Task: estimate the ML-r2SCAN result for Ti₈O₃N [P2₁/c].
Answer: interband ε2 (1.25 eV) 25.9

Task: estimate the ML-HSE06 result for NbVRu₂O₈ [R3m].
Answer: net moment 0.003 μB per atom

Q: What does ML-r2SCAN give for Mn₃FeZn₉Ge₅ [P6̄2m]?
A: The vibrational free energy (298 K) is -33 meV/atom.

Task: estimate the ML-r²SCAN shifted to the HSE06 gap result for CuAg₃Mo₂O₆ [P6₃/mmc].
Answer: onset of direct absorption at 10 per μm 2.08 eV

Q: What does ML-r2SCAN give for CuAg₆In₅ [Immm]?
A: The lowest plasma frequency is 6.96 eV.

Task: estimate the ML-r2SCAN result for GdCo₃Sb₄O₁₂ [Im3̄].
Answer: Young's modulus 127 GPa

Q: What does ML-r²SCAN+U give for copper(II) tantalate [Pc]?
A: The elastic constant (C66) is 88.7 GPa.

Q: What does ML-r2SCAN give for Sm₃Pd₄In [P4/mmm]?
A: The Poisson ratio is 0.374.